1. In0.1875Al0.125Ga0.6875Sb/Al0.875Ga0.125As0.0625Sb0.9375 on AlAs0.25Sb0.75(001): ML-HSE06 + spin-orbit coupling (remark: this method failed a lab check) hole barrier from the first layer into the second 0.5 eV